# Output of a DFT surrogate for known or invented materials

ML-r²SCAN predicts that the (101) facet of orthorhombic SrYSiAu [Pnma] has an electron work function of 2.74 eV.

ML-r²SCAN+rVV10 gives the (001) surface of BaMg2Mn6Ge6 [P-4m2] an electron work function of 1.96 eV.

ML-r²SCAN gives the (100) facet of monoclinic Ru4N [C2/m] an electron work function of 5.16 eV.

ML-r²SCAN predicts that the (001) facet of orthorhombic Zn6LaSr5 [Cmmm] has an electron work function of 3.00 eV.

ML-r²SCAN gives the (001) facet of tetragonal AlCr4 [I4/mmm] an electron work function of 3.89 eV.

ML-r²SCAN+rVV10 gives the (115) facet of tetragonal MgCuSn2 [P4/mmm] an electron work function of 4.13 eV.

ML-r²SCAN gives the (010) facet of orthorhombic SnIn5Mg2 [Pbam] an electron work function of 3.99 eV.

ML-r²SCAN predicts that the (100) facet of tetragonal AgMg4Sc5 [P4/mmm] has an electron work function of 3.34 eV.

ML-r²SCAN predicts that the (10-11) facet of rhombohedral Co3La2Si [R-3m] has an electron work function of 2.38 eV.

ML-r²SCAN predicts that the (001) facet of orthorhombic AlGaFe [Pmmm] has an electron work function of 4.48 eV.

ML-r²SCAN gives the (111) facet of tetragonal Bi2Y3O [P4/nmm] an electron work function of 3.37 eV.

ML-r²SCAN gives the (20-3) facet of monoclinic Mn2S5 [C2/m] an electron work function of 5.58 eV.

ML-r²SCAN+D4 predicts that the (11-20) surface of Y6Hf2GaSe9 [R3m] has an electron work function of 3.23 eV.

ML-r²SCAN+rVV10 predicts that the (0001) facet of trigonal GaHg2Ca4KC16 [P-3m1] has an electron work function of 2.77 eV.

ML-r²SCAN predicts that the (10-10) facet of trigonal Zn2GaAs2 [P-3m1] has an electron work function of 4.58 eV.

ML-r²SCAN gives the (10-4) surface of Ba2Mg [P21/m] an electron work function of 2.45 eV.